Machine-learning estimates, not calculations

- I4₁/a ZrGeO₄(001)/Cmcm CsCuO(100) interface: estimated r2SCAN+rVV10 work of interfacial separation 0.74 J/m²